Estimates, from a fitted model

# ML-estimated formation enthalpy [eV/atom]; ML-estimated temperature of fusion [K]
Pd3Se4 = -0.31, 1000
TlCl3 = -0.82, 440
Yb(LiO)3 = -2.76, 1700
Zr0.03Nb0.97C0.93 = -0.73, 3700
DyInO3 = -2.92, 2300
Ag7Mo3CO14 = -1.20, 940
tetragonal CoSnGe (P4/nmm, No. 129) = -0.13, 1100
Ti3H2S7 = -1.12, 1000
NaRu = 0.31, 1000
HfSbF = -1.92, 1500
La2Ag = -0.18, 980
Zn2Ge = -0.04, 790
ScO = -3.18, 2700
CaH4Br2O2 = -1.52, 610
CePt2 = -1.05, 2100
ZrAl0.4Zn2.6 = -0.42, 1400
orthorhombic SrFeGe3 (Cmcm, No. 63) = -0.37, 1100
KSrP2O2F9 = -3.20, 730
Ba0.01TeSn1.02 = -0.32, 1100
LaTl2 = -0.47, 1300
LiAlS2 = -1.50, 1500
AlGa3FeS7 = -0.97, 1400
Fe0.3Co0.7F3 = -2.22, 880
Cu2Si6 = -0.01, 1100
Fe1.99La0.01O3 = -1.72, 1700
KClO2F2 = -1.07, 380
BeNaO2Rb = -2.15, 1200
Fe5C2 = 0.07, 1400
hexagonal BiPd3 (P63/mmc, No. 194) = -0.29, 1200
LiCa8Bi4O19 = -2.32, 1700
Ca3TiGe3O11 = -2.73, 1600
Pd5Si3 (I4/mcm) = -0.64, 1500